RbTbZnTe3 [Cmcm], Tb on Rb's site | ML-HSE06 (remark: further charges may be stable; 4f levels left out) | transition level above valence band (0/-1) 1.99 eV
YSe deposited on ZnO(0001) | ML-r2SCAN | interface energy -3.12 J/m²
Rb2SnTe3 [P-1], (110) surface | ML-r2SCAN | ionization energy 4.63 eV
AsBaCaMgP(011) surface [Cmc2₁], from the bulk band edges | ML-r2SCAN+rVV10 | ionization energy 3.28 eV